# Output of a DFT surrogate for possibly hypothetical materials

Cu3Au(111) on ZrSiO4(100) (zircon type) by ML-r²SCAN+rVV10 with HSE06 band edges => electron barrier 2.11 eV
Mg(0001) on MgWO4(010) (wolframite type) by ML-r²SCAN+rVV10 with HSE06 band edges => electron barrier 0.39 eV
Cu(111) on BaO(001) (rock salt type) by ML-r²SCAN+rVV10 with HSE06 band edges => electron barrier 1.69 eV
Tl(0001) on LaOBr(001) (matlockite type) by ML-r²SCAN+rVV10 with HSE06 band edges => electron barrier 1.00 eV
Sb(0001) on Zr-terminated SrZrO3(101) (orthorhombic perovskite type) by ML-r²SCAN+rVV10 with HSE06 band edges => electron barrier 2.84 eV
Y(0001) on ZnO(11−20) (wurtzite structure) by ML-r²SCAN+rVV10 with HSE06 band edges => electron barrier -0.24 eV
Zn(0001) on ZnAl2O4(001) (spinel type) by ML-r²SCAN+rVV10 with HSE06 band edges => electron barrier 2.36 eV
Ga(010) on BaO(001) (rock salt structure) by ML-r²SCAN+rVV10 with HSE06 band edges => electron barrier 1.33 eV
V(110) on CdF2(111) (fluorite type) by ML-r²SCAN+rVV10 with HSE06 band edges => electron barrier 0.17 eV
Au(111) on BaO(001) (rock salt type) by ML-r²SCAN+rVV10 with HSE06 band edges => electron barrier 2.56 eV
Pb(001) on YTaO4(010) (M′-fergusonite type) by ML-r²SCAN+rVV10 with HSE06 band edges => electron barrier 1.06 eV
Cd(0001) on ZrO2(001) (baddeleyite structure) by ML-r²SCAN+rVV10 with HSE06 band edges => electron barrier 0.91 eV